Ni₃Cr₄Nb₆Mn₃Se₄S₂₀ in P1̄ by ML-HSE06 → predicted electronic band gap 0.67 eV
RhY₄Se₃ in Cmcm by ML-HSE06 → predicted electronic band gap 0.00 eV
Ti₂ZrLu₂CaP₄S₁₈ in C2/m by ML-HSE06 → predicted electronic band gap 2.00 eV
RaBiO2I in I41/amd by ML-HSE06+D3 → predicted electronic band gap 3.39 eV
SnPt₃O₈ in R3̄m by ML-HSE06 → predicted electronic band gap 3.25 eV
Mo₂MnFrO₈ in C2/m by ML-HSE06 → predicted electronic band gap 3.28 eV
Sn₄Mg₃Sb₂As₆ in P6₃mc by ML-HSE06 → predicted electronic band gap 0.24 eV
Pr3YTeO5 in C2 by ML-DD-RSH-CAM with spin-orbit coupling (remark: 4f levels left out) → predicted electronic band gap 3.16 eV
AcLaK₂Te₄ in P2/m by ML-HSE06 → predicted electronic band gap 2.26 eV
CuMg2AlS4 in Pmn21 by ML-DD-r2SCANH with spin-orbit coupling → predicted electronic band gap 4.35 eV
BiRb₄F₁₀ in C2/m by ML-HSE06 → predicted electronic band gap 2.49 eV
Al₂BaO₄ in P2₁3 by ML-HSE06 → predicted electronic band gap 5.77 eV
Ni2ZrS4 in Imma by ML-HSE06 → predicted electronic band gap 0.39 eV
TaTiSrKO₆ in Cm by ML-HSE06 → predicted electronic band gap 3.43 eV
Pt₂₀Pd₈Ir₅Fe₁₅ in Pmmn by ML-HSE06 → predicted electronic band gap 0.00 eV
SnS₅ in Cmcm by ML-HSE06 → predicted electronic band gap 0.13 eV